Compound, Space group, Theory, Electron effective mass m* [mₑ]
Na6SmVOsO10, "Cm, #8", ML-r²SCAN, 13.4
TlMg2AlTe4, P3, ML-r2SCAN+rVV10, 0.56
K7La7Ga3BiO34, "C2/m, #12", ML-r²SCAN, 1.61
TiAsS3, "R-3, #148", ML-r2SCAN+U, 1.58
GaMoNbO6, "P4_2nm, #102", ML-r2SCAN+U, 4.8
CsCu5Se3, "Pmma, #51", ML-r²SCAN, 0.35
Ra6Fe2Ti4O17, "P6_3/mmc, #194", ML-r²SCAN, 11.7
RbCoMnO4, "P2_1/m, #11", ML-r2SCAN+U, 3.2
SnBGeO4·H2O, "P2_1/c, #14", ML-r²SCAN, 1.86
Cs2BaFeI5F, "Cm, #8", ML-r2SCAN+U, 15.8
Si3B22C4, "Pnma, #62", ML-r²SCAN, 0.75
Ca2MnAs2, "Cmc2_1, #36", ML-r2SCAN+rVV10, 0.58
Li3Rh2InSe6, C2/m, ML-r²SCAN, 0.68
C12H10BiI3N2, "P-1, #2", ML-r2SCAN+rVV10, 3.8
Gd2Ti4O11, C2/c, "ML-HSE06 with spin-orbit coupling where it matters, over all directions", 6.0
Ca3Bi2Si3O12, "P-6m2, #187", ML-r2SCAN+U, 0.97